* RbSb2O4(NbO4) (C2/c): ML-r2SCAN meta-GGA conduction-band effective mass 0.74 mₑ
* P (R-3m, No. 166), dilute limit of Ga doping: ML-r²SCAN+rVV10 enthalpy of solution from the pure element 0.42 eV
* SrPdIn (Pnma): ML-r2SCAN meta-GGA plasma energy ħω_p 3.82 eV
* GaNbSbO5 (P3m1, No. 156), neutral v_O defect, in the oxygen-rich limit: ML-HSE06 hybrid DFT ΔEf 3.55 eV
* SiSe2 (P6_322, No. 182), (10-10)-oriented surface, from the bulk band edges: ML-r2SCAN meta-GGA valence band maximum below the vacuum level 6.19 eV
* Mg3In2Te3S3 (R3), (11-20) surface: ML-r²SCAN+rVV10 E_surf 0.53 J/m²
* Ta3NiB5 (P-62m, No. 189): ML-r2SCAN meta-GGA plasma energy ħω_p 3.95 eV
* KMgPO4 (P2_1/c, No. 14): ML-r2SCAN meta-GGA conduction-band effective mass 0.52 mₑ
* Sr2La3Ti5Ir4Pd6 (P4/mmm, No. 123): ML-r2SCAN meta-GGA plasma energy ħω_p 2.84 eV
* Ca3Sr4O7 (C2/m, No. 12): ML-DD-RSH-CAM with spin-orbit coupling predicted band gap Eg 6.55 eV
* Pd6Zn5As (Immm, No. 71), (011)-oriented surface: ML-r2SCAN meta-GGA E_surf 1.19 J/m²
* CaMn2FeNiGe2 (P-31m, No. 162): ML-r²SCAN+rVV10 predicted band gap Eg 0.00 eV